Surrogate-model predictions

Calculations on the v_Zn-v_In associate in monoclinic indium gallium zinc oxide (P2/m) (long-range-ordered alloy) with ML-HSE06 (remark: shallow levels aren't counted) yield a (0/1-) CTL above the VBM of 1.17 eV.
Calculations on the Zr_Si-Te_N associate in beta-trisilicon tetranitride with estimated HSE06 (remark: shallow levels aren't counted) yield a (1+/0) CTL below the CBM of 2.32 eV.
Calculations on the Sn_Ga-Li_Ga associate in gallium(III) nitride with ML-HSE06 (remark: shallow levels aren't counted) yield a (1+/0) CTL above the VBM of 0.22 eV.
With ML-HSE06, we obtain for Ti migration by the interstitial mechanism in BeO (P63mc) (wurtzite, charge +3) a migration barrier of 1.91 eV.
With ML-estimated HSE06, we obtain for the Li_Hf-B_Hf associate in monoclinic hafnium dioxide (P21/c) an E_bind (> 0 is attractive) for neutral pair from neutral constituents of 1.5 eV.
Calculations on the Cl_i-Te_Ge associate in germanium with ML-predicted HSE06 (remark: shallow levels aren't counted) yield a (3+/2+) CTL above the VBM of 0.07 eV.
Calculations on the Ni_i-Sn_Al associate in α-aluminium oxide with ML-HSE06 yield an E_bind (> 0 is attractive) for Sn_Al[1+] + Ni_i[3+] ⇌ (Sn_Al-Ni_i)[4+] of -1.6 eV.
Calculations on silicon-vacancy-assisted migration of silicon-site tungsten in elemental silicon (-2 charge state) with ML-estimated r²SCAN yield a migration barrier of 1.93 eV.
With surrogate HSE06, we obtain for the Na_i-Se_O associate in monoclinic zirconium oxide (remark: shallow levels aren't counted) a (1+/0) CTL below the CBM of 0.21 eV.
Calculations on Lu_i diffusion in cuprite dicopper oxide (+3 charge state) with ML-estimated r²SCAN yield a migration barrier of 0.74 eV.
Calculations on the Li_Ga-Cl_O associate in monoclinic gallia with estimated HSE06 (remark: shallow levels aren't counted) yield a (2+/1+) CTL above the VBM of 0.63 eV.
With surrogate HSE06, we obtain for the Sr_W-F_S associate in tungstenite (tungsten disulphide) (P63/mmc) (remark: shallow levels aren't counted) a (0/1-) CTL above the VBM of 0.36 eV.
With estimated r²SCAN, we obtain for Zr migration by the interstitial mechanism in ZnSe (F-43m) (zinc-blende, charge +2) a migration barrier of 1.31 eV.
Calculations on H_i diffusion in ordered zinc-blende In0.5Ga0.5As (-1 charge state) with estimated r²SCAN yield a migration barrier of 0.77 eV.
Calculations on B on Al's site next to Mn on Al's site in wurtzite AlN (P63mc) with ML-predicted HSE06 (remark: shallow levels aren't counted) yield a (0/1-) CTL above the VBM of 2.35 eV.
Calculations on S_i diffusion in rhombohedral yttrium oxide fluoride (neutral) with estimated r²SCAN yield a migration barrier of 1.14 eV.
Calculations on the Zr_La-Ca_La associate in A-type lanthanum(III) oxide with ML-HSE06 yield an E_bind (> 0 is attractive) for neutral pair from neutral constituents of 4.47 eV.
With estimated HSE06, we obtain for the Mg_i-Hf_Mg associate in magnesia (remark: shallow levels aren't counted) a (1+/0) CTL above the VBM of 5.88 eV.
With estimated HSE06, we obtain for interstitial vanadium diffusion in rutile titania (+3 charge state) a migration barrier of 1.06 eV.
Calculations on I on Te's site next to I on Te's site in zinc-blende CdTe (F-43m) with surrogate HSE06 yield an E_bind (> 0 is attractive) for E_F at the VBM of -0.21 eV.
Calculations on As_i diffusion in gallium(III) phosphide (+1 charge state) with ML-estimated r²SCAN yield a migration barrier of 0.64 eV.
Calculations on Ni migration by the interstitial mechanism in YF3 (Pnma) (orthorhombic, charge +3) with surrogate r²SCAN yield a migration barrier of 1.97 eV.
Calculations on the P_O-C_Sn associate in cassiterite (stannic oxide) with estimated HSE06 (remark: shallow levels aren't counted) yield a (1+/0) CTL above the VBM of 2.3 eV.
With estimated r²SCAN, we obtain for W_i diffusion in 3C-carborundum (+2 charge state) a migration barrier of 1.99 eV.
With ML-predicted HSE06, we obtain for the K_i-P_Si associate in low quartz (silicon dioxide) an E_bind (> 0 is attractive) for P_Si[1-] + K_i[1+] ⇌ (P_Si-K_i)[0] of 2.17 eV.
With surrogate HSE06, we obtain for the Be_i-C_In associate in c-indium sesquioxide (remark: shallow levels aren't counted) a (3+/1+) CTL below the CBM of 0.35 eV.
Calculations on the Li_i-Fe_i associate in 2H-tungsten(IV) selenide (P63/mmc) with estimated HSE06 yield an E_bind (> 0 is attractive) for neutral pair from neutral constituents of 0.08 eV.
With ML-r²SCAN, we obtain for phosphorus-vacancy-assisted migration of phosphorus-site carbon in indium(III) phosphide (neutral) a migration barrier of 2.21 eV.
With surrogate HSE06, we obtain for the Zn_Si-B_Si associate in zircon-type hafnium orthosilicate (remark: shallow levels aren't counted) a (0/1-) CTL above the VBM of 1.23 eV.
With estimated HSE06, we obtain for the Fe_i-C_O associate in monoclinic ordered Hf0.5Zr0.5O2 (Pc) (long-range-ordered alloy) an E_bind (> 0 is attractive) for C_O[2-] + Fe_i[0] ⇌ (C_O-Fe_i)[2-] of 0.57 eV.
With surrogate HSE06, we obtain for the H_i-Cu_i associate in gallium(III) arsenide an E_bind (> 0 is attractive) for E_F at the CBM of 0.96 eV.